Formula	Space group	System	Method	Remark	Result
Ag3 Cr2 Ge1 S5	Pnma	Ag vacancy (V<sub>Ag</sub>) diffusion, ion charge: 1, path: the easiest	ML-HSE06 on a learned potential's paths	-	activation energy for migration 0.31 eV
SrSnO<sub>3</sub>–KTaO<sub>3</sub> heterointerface, (001) orientation, at the in-plane lattice constant of NaTaO<sub>3</sub>	-	-	an ML model of a dielectric-dependent hybrid+SOC	this method failed a lab check	VBO (first layer − the second layer) -0.34 eV
Hf8 O11 S11 Sc2 Y2	P-1	O<sub>i</sub> center	ML-HSE06	further charges may be stable	transition level ε(1+/0) measured from the VBM 0.25 eV
As2 Bi2 Ca5 O15	P-1	(100) face	ML-r2SCAN	-	γ<sub>surf</sub> 0.78 J m-2
Cl6 Cs1 Tl1 Zn2	C2/c	-	ML-r2SCAN	-	ε<sub>∞</sub> 2.89
Mo3 Pb2 S4	Cmcm	V<sub>S</sub>[0] center, S-rich regime	ML-HSE06+D3	-	formation energy E<sub>f</sub> 3.25 eV
Cr1 Cu3 Pd18 Y2	P-4	-	ML-r2SCAN	-	rigidity modulus 47.8 GPa
Cs<sub>2</sub>PbCl<sub>6</sub>(111) [Fm-3m]/NaI(100) [Fm-3m]	-	-	ML-r²SCAN+rVV10 with HSE06 band edges	-	VBO (film − the substrate) -1.89 eV
Hf1 O8 Y4	Cmc2<sub>1</sub>	-	ML-PBE0	-	ε<sub>∞</sub> 3.52
Ca2 Lu2 O5	R-3m	(0001) face	ML-r²SCAN+rVV10	-	E<sub>vac</sub> − E<sub>VBM</sub> 6.71 eV
Cu2 Ge1 Hg1 S4	Pmn2<sub>1</sub>	Pr<sub>Hg</sub> center, in the growth environment that most promotes this defect	ML-r²SCAN with HSE06 band edges	further charges may be stable	defect formation energy at mid-gap 1.23 eV
monolayer arsenene on TiTe2	-	-	ML-r²SCAN+rVV10	-	unrelaxed interfacial cleavage energy 0.25 J m-2
Ga<sub>2</sub>AsP(001) covered by VPd<sub>3</sub>	-	-	ML-r²SCAN with HSE06 band edges	this method failed a lab check	n-type barrier height 1.13 eV
α-Ga<sub>2</sub>O<sub>3</sub>(11-20) covered by Co	-	-	ML-r2SCAN	-	interfacial energy 2.41 J m-2
Al2 F2 O11 Ti2 Zr2	P-3m1	-	ML-r²SCAN+rVV10	-	bulk elastic modulus 179 GPa
Au2 Ti3 V3	R32	-	ML-r2SCAN	-	bulk elastic modulus 144 GPa